Estimates for ideal, clean interfaces

[ML-estimated r2SCAN+rVV10] P6/mmm HfB2(11-20) on P4/nmm Ba2OTe(001) (remark: this method failed a lab check: work of separation): interface separation energy = 0.99 J m⁻²
[ML-estimated r2SCAN+rVV10] NdSF(001) on top of BeTe(100): interface separation energy = 1.05 J m⁻²
[ML-estimated r2SCAN+rVV10] MgCu2(110) on top of AlInP2(100) [zincblende (110)] (remark: this method failed a lab check: work of separation): interface separation energy = 1.84 J m⁻²
[ML-estimated r2SCAN+rVV10] TaB2(10-11) on top of Ti2InN(10-10): interface separation energy = 1.72 J m⁻²
[ML-estimated r2SCAN+rVV10] KSmS2(10-14) on top of SrMg2As2(10-11): interface separation energy = 0.65 J m⁻²
[ML-estimated r2SCAN+rVV10] Fm-3m YP(100) on Cmcm YGe3(010): interface separation energy = 2.1 J m⁻²
[ML-estimated r2SCAN+rVV10] NbRu(111) on top of Ga4GeO8(20-1) (remark: this method failed a lab check: work of separation): interface separation energy = 1.52 J m⁻²
[ML-estimated r2SCAN+rVV10] HfTe5(021) on top of Ca3PN(110) (remark: this method failed a lab check: work of separation): interface separation energy = 0.82 J m⁻²
[ML-estimated r2SCAN+rVV10] SrSn(010) on top of AgGaSe2(101) (remark: this method failed a lab check: work of separation): interface separation energy = 0.91 J m⁻²
[ML-estimated r2SCAN+rVV10] Ta2GaC(0001) on top of Ru2Si(001): interface separation energy = 5.29 J m⁻²
[ML-estimated r2SCAN+rVV10] Fm-3m VH2(110) on Fm-3m CrN(100) (remark: this method failed a lab check: work of separation): interface separation energy = 2.64 J m⁻²
[ML-estimated r2SCAN+rVV10] NbP(103) on top of CuSe2(001): interface separation energy = 1.29 J m⁻²
[ML-estimated r2SCAN+rVV10] Fm-3m Pd(111) on R-3 La4Ti3O12(0001) (remark: this method failed a lab check: work of separation): interface separation energy = 1.32 J m⁻²
[ML-estimated r2SCAN+rVV10] I4/mcm Mo5Si3(110) on Pm-3m ZrRh3(110): interface separation energy = 4.96 J m⁻²
[ML-estimated r2SCAN+rVV10] Rh(111) on top of Sr3P2O8(0001) (remark: this method failed a lab check: work of separation): interface separation energy = 0.71 J m⁻²
[ML-estimated r2SCAN+rVV10] Ti5Se4(100) on top of CuInS2(101) (remark: this method failed a lab check: work of separation): interface separation energy = 0.57 J m⁻²